Estimated by a model fitted to DFT

* orthorhombic Si2N2O, vacant Si site immediately neighbouring H at an interstitial site: surrogate HSE06 (remark: shallow levels aren't counted) energy of the -1/-2 transition above the valence band top 2.89 eV
* wurtzite AlN (space group P63mc), single As atom replacing Al and a single Mg atom replacing Al on neighbouring sites: ML-predicted HSE06 binding energy (positive if they attract) (As_Al(+2) + Mg_Al(-1) → As_Al–Mg_Al(+1)) 1.16 eV
* α-quartz SiO2, Mg_Si-O_i complex: ML-estimated HSE06 binding energy for E_F pinned at the valence band's top 2.57 eV
* crystalline InGaZnO4, with Ga and Zn ordered in rows, Sb at a site normally held by Zn adjacent to the Ga vacancy: ML-estimated HSE06 binding energy (positive if they attract) (Fermi level at the valence band's top) 0.4 eV
* GaAs (space group F-43m), nickel migration by the vacancy mechanism, zinc-blende, on Ga's site, paired with a vacancy of Ga, charge -2: ML-r2SCAN migration enthalpy 2.03 eV
* diamond cubic elemental silicon (space group Fd-3m), complex of a vanadium interstitial and a vanadium interstitial: estimated hybrid DFT (HSE06) binding energy ((vanadium_i-vanadium_i)^{2+} formed from vanadium_i^{+} + vanadium_i^{+}, energy released on pairing) 0.7 eV
* HfZrO4 (space group Pc), Sr_Zr substitution beside an Al_Hf substitution, an ordered alloy: ML-estimated HSE06 defect-pair binding energy for Al_Hf(0) + Sr_Zr(0) → Al_Hf–Sr_Zr(0) 1.39 eV
* A-type La2O3, I on O's site next to Sn on La's site: ML-estimated HSE06 (remark: shallow levels aren't counted) position of the +6/+4 level above the VBM 0.16 eV
* polar orthorhombic HfO2, single Cu atom replacing Hf next to the Ti-on-Hf substitution: ML-HSE06 binding energy (positive if they attract) (Cu_Hf(-3) + Ti_Hf(0) → Cu_Hf–Ti_Hf(-3)) 0.43 eV
* rhombohedral perovskite LaAlO3, Hf on La's site next to Ti on Al's site: ML-estimated HSE06 charge-conserving binding energy for Hf_La(0) + Ti_Al(0) + e⁻ → Hf_La–Ti_Al(-1) 0.29 eV
* wurtzite GaN, interstitial Fe atoms with charge +3: ML-HSE06 migration energy 1.59 eV
* theta-Al2O3, 1NN complex of In occupying one Al site with an extra F atom between lattice sites: ML-predicted HSE06 binding energy (attraction positive) for In_Al(0) + F_i(-1) → In_Al–F_i(-1) 0.32 eV
* cubic BAs (space group F-43m), arsenic on the boron site paired with a V_As vacancy: ML-predicted HSE06 binding energy of the neutral pair 3.38 eV
* wurtzite ZnO, Ta on the Zn site beside Li replacing a Zn atom: estimated HSE06 binding energy (positive if they attract) (Fermi level at mid-gap) 1.52 eV
* diamond-cubic Ge (space group Fd-3m), nearest-neighbour pair of substitutional Ca on the Ge site and one O atom in an interstitial position: ML-predicted HSE06 (remark: shallow levels aren't counted) thermodynamic charge transition level (0/-2) from the valence band 0.58 eV
* SiGe, Be(i)(0), ordered zinc-blende: ML-predicted HSE06 migration barrier 0.67 eV
* MgO (space group Fm-3m), single O vacancy in the first coordination shell of one Cu atom in place of a host Mg atom: surrogate HSE06 (remark: shallow levels aren't counted) CBM-referenced depth of ε(0/-1) 2.25 eV
* 2H-WS2 (space group P63/mmc), Fe on W's site next to interstitial O: estimated HSE06 association energy for Fe_W(-2) + O_i(0) → Fe_W–O_i(-2) 0.09 eV
* ZrO2 (space group P42/nmc), Mn on interstitial sites in the 0 charge state, tetragonal: ML-predicted HSE06 migration barrier 1.8 eV
* Si3N4 (space group P63/m), B migration by the interstitial mechanism, β-phase, charge +3: ML-predicted r2SCAN diffusion barrier 0.56 eV
* wurtzite BeO, K substituting for Be next to a V_O vacancy: ML-estimated HSE06 (remark: shallow levels aren't counted) +2/+1 level relative to the VBM 0.43 eV
* bulk 2H-WSe2, Mg-on-W substitution directly beside substitutional La on the W site: ML-estimated HSE06 binding energy of the -2 complex 0.74 eV
* rutile SnO2, Ca_Sn-N_O complex: ML-predicted HSE06 (remark: shallow levels aren't counted) location of ε(+2/+1) above the valence band edge 1.28 eV
* bixbyite Y2O3, interstitial Ar with charge 0: surrogate r2SCAN migration barrier 1.36 eV